Surrogate-model predictions

## BaNbO3(100) [Pm-3m]/SrTl(111) [Pm-3m]
ML-estimated r2SCAN+rVV10 results
separation work: 1.64 J m⁻²

## Zn(0001) on Si-ended Mo5Si3(110) (W5Si3 structure)
ML-estimated r2SCAN+rVV10 results
remark: this method has passed no lab check, and failed one on pairs that react
ideal work of separation (W_sep): 1.82 J m⁻²

## Zn(0001) on Pd-ended PdCoO2(0001) (delafossite structure)
ML-estimated r2SCAN+rVV10 results
remark: this method has passed no lab check, and failed one on pairs that react
ideal work of separation (W_sep): 3.73 J m⁻²

## MoO2(001) [P42/mnm]/NbIr3(100) [Pm-3m]
ML-estimated r2SCAN+rVV10 results
separation work: 2.96 J m⁻²